Surrogate-model predictions

At the ML-r²SCAN+rVV10 level, I4/mmm NbGa3(001) on I41/a BaWO4(112) (remark: this method failed a lab check: work of separation) shows an ideal work of separation of 0.9 J/m^2.
At the ML-r²SCAN+rVV10 level, P63/mmc V2GaC(0001) on Pm-3m NbO(100) shows an ideal work of separation of 4.3 J/m^2.
At the ML-r²SCAN+rVV10 level, InSe(0001) (P6₃/mmc) on YTaO₄(010) (P2/c) shows an ideal work of separation of 0.3 J/m^2.
According to ML-r²SCAN+rVV10, ZrH₂(101) (I4/mmm) on ZrRu(111) (Pm3̄m) has an ideal work of separation of 3 J/m^2.